# Properties predicted by machine learning (not first-principles results)

[ML-RPBE] Mn3Ge2 in P4/mmm, (105) surface: DFT (RPBE) adsorption energy for Cl* = -1.28 eV
[ML-RPBE] Zr3WN4 in Cmmm, (201) surface: DFT (RPBE) adsorption energy for O* = -1.19 eV
[ML-RPBE] NiCoNbTa (010) surface in C2/c: E_ads of COOH (RPBE) = -1.74 eV
[ML-BEEF-vdW, on RPBE's structures] NaCuTe in I41md, (110) surface: H adsorption energy (BEEF-vdW) = 0.78 eV
[ML-DFT-r2SCAN] RhAl2O5 (001) surface in P2_1/c: hydrogen adsorption energy calculated with the r²SCAN functional = -1.70 eV
[an ML model of the study of adsorption in HSE06 (starting from r2SCAN's structures)] IrFe3 (10-10) surface in P6_3/mmc: HSE06 adsorption energy of F = -0.71 eV
[ML-DFT-r2SCAN] Sc2Ni9Ir in Pnma, (210) surface: hydrogen adsorption energy calculated with the r²SCAN functional = -0.92 eV
[ML-DFT-r2SCAN] BaScRh4Sb4 in P4/mmm, (001) surface: sulfur adsorption energy calculated with the r²SCAN functional = -1.40 eV
[ML-BEEF-vdW, on RPBE's structures] Rh3Cd2 (0001) surface in R-3m: N adsorption energy (BEEF-vdW) = 1.46 eV
[ML-RPBE] Cr8Th2Ca2B9C4 (01-12) surface in R-3m: DFT (RPBE) adsorption energy for S* = -2.68 eV
[ML-RPBE] NbTi2C2 (110) surface in C2/c: DFT (RPBE) adsorption energy for H* = -0.99 eV
[an ML model of the study of adsorption in HSE06 (starting from r2SCAN's structures)] Cr5InSe8 (24-1) surface in Cm: HSE06 adsorption energy of H = 0.21 eV
[an ML model of the study of adsorption in HSE06+D4 (starting from r2SCAN's structures)] GaHf4C2 (010) surface in Cmcm: ΔE_ads of O (HSE06-D4) = -3.20 eV
[ML-RPBE] HfMnN2 (001) surface in P4/mmm: DFT (RPBE) adsorption energy for H* = -0.18 eV
[ML-RPBE] Bi2SnY (100) surface in P4/mmm: E_ads of OH (RPBE) = -0.81 eV
[ML-DFT-r2SCAN] KSrRh4As4 in Cmmm, (010) surface: hydrogen adsorption energy calculated with the r²SCAN functional = 0.07 eV